We used a machine-learned model to estimate what the named method would give for every value below; these are not calculations or measurements. Some random noise has been added.

With exchange and correlation described by estimated r2SCAN, the relaxed work of separation (cost per unit area of detaching the film, with the impurity on the more favourable face) for a layer of Al3Sc (111) on a substrate of IrO2 (100) with 0.55 ML of H sandwiched between them (remark: not checked against measurements) is 4.30 J/m2.
The work of separation (relaxed, with the impurity staying on whichever surface gives the lower energy) obtained with estimated r2SCAN for the interface between Pt (001) and Hf-terminated SrHfO3 (010) containing S at an areal density of 13.5 nm^-2 (remark: not checked against measurements) is 0.3 J/m2.
We consider Li2O (110) coated with Au (001), with a sheet density of 7.9e14 S atoms per cm² at the boundary (remark: not checked against measurements), for which the estimated r2SCAN relaxed work of separation is about 0.69 J/m2.
Within estimated r2SCAN+rVV10, the film-substrate work of separation (including relaxation, with the impurity remaining on the surface where it is more stable) for Sb (0001) deposited over C at a coverage of 0.71 ML on Ta2O5 (100) (remark: this method failed a lab check: a work of adhesion's change between two substrates) comes to 0.2 J/m2.
The estimated r2SCAN+rVV10 value of the work of separation (relaxed separated slabs minus the joined interface, per unit area, with the impurity on its preferred side) for Nb (110)/Zr-terminated CaZrO3 (010) with 1.0e15 S atoms per square centimetre between film and substrate (remark: this method failed a lab check: a work of adhesion's change between two substrates) is 0.45 J/m2.
Evaluating the relaxed separation energy per unit area for Be (0001) in contact with B-terminated NbB2 (0001) across an interface containing Cr impurities at 1.2e15 cm⁻² (remark: not checked against measurements) with estimated r2SCAN gives 4.2 J/m2.
As for the Sn (100)/Li2O (111) boundary decorated with an amount of F equivalent to 1/3 ML (remark: this method failed a lab check: a work of adhesion's change between two substrates), the relaxed interfacial work of separation with estimated r2SCAN+rVV10 comes out at 0.58 J/m2.
The estimated r2SCAN number for the relaxed separation work of V (110) bonded to Zr-terminated Zr2SnC (0001) with a sheet density of 9.2e14 Cl atoms per cm² in between (remark: not checked against measurements) is 0.3 J/m2.
The short answer is that the estimated r2SCAN relaxed work of separation (cost per unit area of detaching the film, with the impurity on the more favourable face) for CuAu (101) deposited over 2.9e14 atoms/cm² of B on Ru-terminated RuSi (111) (remark: not checked against measurements) is 2.32 J/m2.
The table lists the estimated r2SCAN relaxed interfacial work of separation for the Re (0001)/MgO (110) interface after the addition of 4.6 atoms of S per square nanometre (remark: not checked against measurements) as 0.5 J/m2.
